Machine-learning estimates, not calculations

Compound & Space group & System & Functional & Binding energy (positive if they attract) (Sb_Ga(+2) + Sn_Ga(+1) → Sb_Ga–Sn_Ga(+3)) [eV] \\
\hline
wurtzite GaN & P63mc & Sb on Ga's site next to Sn on Ga's site & surrogate HSE06 & -0.92 \\